Surrogate-model predictions

| crystal | space group | system | theory | remark | result |
|---|---|---|---|---|---|
| wurtzite ZnO | - | Fe_Zn-Na_i pair | ML-estimated HSE06 | - | equilibrium binding energy at the conduction band's bottom 0.11 eV |
| MgO | Fm-3m | Lu_Mg substitutional defect paired with an extra K atom between lattice sites at nearest-neighbour distance | ML-predicted HSE06 | - | association energy for Lu_Mg(0) + K_i(+1) + e⁻ → Lu_Mg–K_i(0) 0.46 eV |
| NiSi | Pnma | Fe migration by the vacancy mechanism, orthorhombic, on Si's site, paired with a vacancy of Si | ML-predicted r2SCAN | - | migration barrier 1.66 eV |
| m-HfO2 | - | nearest-neighbor pair of a sodium interstitial and barium at a hafnium site | estimated HSE06 | - | binding energy with the Fermi level at the host's own trapped hole's level -0.24 eV |
| bulk hexagonal BN | - | As_B-Sn_B pair | ML-predicted HSE06 | - | pair binding energy (As_B(+2) + Sn_B(+1) → As_B–Sn_B(+3)) -1.83 eV |
| 4H-SiC | - | Cl on C's site next to Ti on C's site | estimated HSE06 | shallow levels aren't counted | transition level below conduction band (+2/+1) 1 eV |
| rutile SnO2 | P42/mnm | I_O-Na_i complex | surrogate HSE06 | - | binding energy of the pair in charge state +4 -0.71 eV |
| diamond cubic Si | Fd-3m | interstitial K next to interstitial Si | ML-estimated HSE06 | shallow levels aren't counted | E(+3/+1) − E_VBM 0.17 eV |